| Crystal | Space group | Method | Incompressibility [GPa] |
|---|---|---|---|
| tetragonal Ba$_{2}$Zn$_{3}$InSb$_{4}$ | P$\bar{4}$m2 | ML-r²SCAN | 46 |
| tetragonal Hf$_{2}$In$_{5}$ | P4/mbm | ML-r²SCAN | 85 |